# Estimates from a network trained on simulations for known or invented materials

- a-Te0.66Mg0.34O1.66: ML-r2SCAN+rVV10 (remark: a learned potential made the glass) modulus of elasticity in tension 54 GPa
- Li2Ni2Sn2O7 (Pmn21): ML-r2SCAN+U effective hole mass 4.5 mₑ
- Zr2MnTl2FeF14 (Cmcm): ML-HSE06 optical dielectric constant 2.53
- Cd2NbN3 (Cc): ML-r2SCAN, quasi-harmonic to first order α_V/3 at 300 K (r2SCAN) 4.0 ×10⁻⁶ K⁻¹
- a-Ta0.9Sr0.1O2.35–4H-SiC interface: ML-r2SCAN with hybrid band edges (remark: a learned potential made the glass; this method failed a lab check) conduction band offset E_c(insulator) − E_c(semiconductor) 0.34 eV
- a-La0.6Ti0.24Ga0.16O1.62: ML-r2SCAN+rVV10 (remark: a learned potential made the glass) material density 5.65 g/cm3
- double-layer HfI2: ML-r2SCAN+rVV10 (remark: this method failed a lab check) separation energy per unit area 0.257 J m⁻²
- tetragonal Hf3Si2(110) on top of cubic GaP(110): ML-r2SCAN+rVV10 (remark: this method failed a lab check) work of separation per unit area 3.06 J m⁻²
- rutile-type GeO2(101) covered by V(110): ML-r2SCAN+rVV10 with HSE06 band edges n-type barrier height 0.37 eV
- amorphous Al49Si43Y8 oxide: an ML model of a learned potential mass density ρ_m 2.75 g/cm3
- Ba9Y2Sc6Zn4Au3 (R3): ML-r2SCAN enthalpy of formation -0.23 eV atom⁻¹
- Nb3B2 (P4/mbm): ML-r2SCAN direction-averaged coefficient of linear thermal expansion (CLTE) at 300 K 5.2 ×10⁻⁶ K⁻¹
- 1L GaS/VN(100) interface: ML-r2SCAN+rVV10 W_ad (unrelaxed) 0.49 J m⁻²
- Na2O(111) covered by Ce(111): ML-r2SCAN+rVV10 with HSE06 band edges n-type barrier height 0.95 eV
- La0.5Bi0.5Al0.5Sc0.5O3/YScO3 heterojunction on Ba0.5Pb0.5TiO3(001): an ML model of a dielectric-dependent hybrid with spin–orbit coupling (remark: this method failed a lab check) conduction band offset E_c(second layer) − E_c(first layer) 2.27 eV
- tetragonal ZnCN2(110) on top of fcc Pd(111): ML-r2SCAN+rVV10 (remark: this method failed a lab check) work of separation per unit area 1.39 J m⁻²
- cubic DyH2(111) deposited on zircon-type TbVO4(100): ML-r2SCAN+rVV10 with HSE06 band edges (remark: this method failed a lab check; 4f levels left out) n-type barrier height 0.32 eV
- β-gallia-type Al2O3(100) covered by La(001): ML-r2SCAN+rVV10 (remark: this method failed a lab check) interface separation energy 0.74 J m⁻²
- a-HfZrSiOx (Hf:Zr:Si = 48:40:12): ML-r2SCAN+rVV10 (remark: a learned potential made the glass) material density 7.04 g/cm3
- RuAl(110) on RhSi(110) (FeSi structure): ML-r2SCAN+rVV10 (remark: this method failed a lab check) interface separation energy 3.63 J m⁻²
- a-Sr0.79Ba0.11Zr0.1Ox: ML-r2SCAN+rVV10 (remark: a learned potential made the glass) modulus of elasticity in tension 53 GPa
- BiCuO2 (P21/m), Fe_Cu, under the most favorable growth conditions for the defect: ML-r2SCAN+rVV10 with HSE06 band edges (remark: further charges may be stable) midgap formation energy 1.40 eV
- Bi2Ge3O9 (Cc): ML-r2SCANh (remark: without LO-TO splitting) top zone-centre optical mode 904 1/cm
- Ca20Ga25Bi2As3 (Amm2): ML-r2SCAN Drude plasma frequency 1.77 eV